Estimates from a network trained on simulations.

| Crystal | Space group | Functional | Result |
|---|---|---|---|
| K3Rb2Tc5O20 | Pbcn | ML-r2SCAN+U | high-frequency dielectric constant 2.79 |
| DyTiO3Cl | C2/m | ML-r2SCAN+rVV10 | electron effective mass 6.8 m_0 |